crystal, symmetry, method, effective mass of a hole (m*h) [m_0]
C10H24Mn2O14, #2, ML-r2SCAN+rVV10, 19.0
Bi2Se4Sr3Te2, #166, ML-r2SCAN+rVV10, 0.77
F6H4O4PSb, #15, ML-r2SCAN+rVV10, 20.0
Cd2V2O7, C2/m, ML-DFT-r2SCAN, 1.98
Cs2Se2O3·H2O, C2/m, ML-DFT-r2SCAN, 5.6
La2O5Zn2, #62, ML-r2SCAN+U, 0.97
CFeO4Tl, #129, ML-r2SCAN+U, 2.29
B4H14O6Sn15, #2, ML-r2SCAN+rVV10, 0.82
Ba2InSbSe5, #36, ML-r2SCAN+rVV10, 0.71
DyO4V, #88, ML-DFT-r2SCAN, 3.05
Na4Zn(NH2)6, C2221, ML-DFT-r2SCAN, 5.1
K2CrBr5·H2O, Pnma, ML-r2SCAN+U, 3.4
Ca6NP3, #148, ML-r2SCAN+rVV10, 3.8
K2LaLuS4, P2/m, ML-r2SCAN+rVV10, 1.11
HIO2Pb2, #12, ML-DFT-r2SCAN, 1.23
Li2MgS8Sn3, #166, ML-DFT-r2SCAN, 1.39
Rb2KGdI6, C2, ML-r2SCAN+rVV10, 3.21
Al3Au20BO16, #15, ML-DFT-r2SCAN, 1.67
Cr7O15RaSb3Se, #160, ML-DFT-r2SCAN, 5.8
SrAg3SeI2F, P21, ML-DFT-r2SCAN, 1.06
BaF8Y2, #12, ML-DFT-r2SCAN, 6.6
AgF4Hg, #140, ML-DFT-r2SCAN, 11.3
Al2CaO6V, #1, ML-r2SCAN+U, 11.9
BaSr3W4O16, P21, ML-DFT-r2SCAN, 8.1
BaCeF8K2, #119, ML-DFT-r2SCAN, 10.0
CsLaO6Se2, #15, ML-DFT-r2SCAN, 4.2
Br2K4Se, #141, ML-r2SCAN+rVV10, 5.9
Ag2As4B2H6O17, #12, ML-DFT-r2SCAN, 13.3
Ti2Pt2SnGe, Pm, ML-DFT-r2SCAN, 1.28
CaInO(AsO4), P21/c, ML-r2SCAN+U, 4.3
C20H16N2O, #2, ML-r2SCAN+rVV10, 8.8
K2AlCl5·H2Mg, #62, ML-r2SCAN+U, 5.8